Formula & Theory & Remark & Result \\
\hline
amorphous Se oxynitride with 20% N & ML-r2SCAN & a learned potential made the glass & per-atom formation energy -1.21 eV/atom \\
Ga$_{0.625}$Al$_{0.375}$As–In$_{0.9375}$Ga$_{0.0625}$As heterointerface, (001) orientation, at the in-plane lattice constant of AlAs$_{0.5}$Sb$_{0.5}$ & ML-HSE06 + SOC & this method failed a lab check & valence band step from the second layer to the first layer -0.12 eV \\